compound & space group & theory & volume magnetization μ$_{0M}$ [T] \\
\hline
potassium iron oxide (K$_{3}$Fe$_{2}$O$_{7}$) & I4/mmm, #139 & ML-r²SCAN & 0.395 \\
MnGaSbS$_{4}$ & Pmn2$_{1}$, #31 & ML-r2SCAN+rVV10 & 0.000 \\
MgBaFe$_{2}$Mo$_{2}$O$_{8}$ & C2/m, #12 & ML-r2SCAN+U & 0.006 \\
Sr$_{2}$Ta$_{2}$Mn$_{4}$I$_{4}$O$_{7}$ & P$\bar{3}$m1, #164 & ML-r2SCAN+U+rVV10 & 0.004 \\